amorphous Zr62Hf15Pt12Mg11 oxide; ML-r2SCAN+rVV10 (remark: a learned potential made the glass); dens. 6.37 g cm⁻³
amorphous Sn-Zn-In-Hf-O (cation ratio Sn:Zn:In:Hf = 51:24:17:8); ML-r2SCAN (remark: a learned potential made the glass); zero-frequency dielectric constant 15.4
amorphous titanium-hydrogen (91 at.% Ti and 9 at.% H, 2.246 g/cc); ML-r2SCAN+rVV10 (remark: a learned potential made the glass); formation energy relative to the pure elements 0.11 eV atom⁻¹
SeAg2Si (space group Pnma); ML-r2SCAN, quasi-harmonic to first order; r²SCAN orientation-averaged coefficient of linear thermal expansion at 300 K 18.4 ppm/°C
amorphous silicon-arsenic-antimony-tellurium-selenium (9 at.% Si, 28 at.% As, 10 at.% Sb, 16 at.% Te and 37 at.% Se); an ML model of a learned potential; dens. 4.46 g cm⁻³
Ag2PdO3 (space group P212121); ML-r2SCAN; effective mass of electrons 1.39 m₀
β-(InxGa1−x)2O3 (x = 0.25)/β-AlxIn1−xGaO3 (x = 0.5) heterojunction, (010) orientation, at the in-plane lattice constant of β-AlIn0.5Ga0.5O3; an ML model of a dielectric-dependent hybrid + spin-orbit coupling (remark: this method failed a lab check); CBO (second layer − the first layer) 0.38 eV
ZnFeZr(PO4)3 (space group R3c); ML-HSE06; high-frequency dielectric constant ε∞ 3.07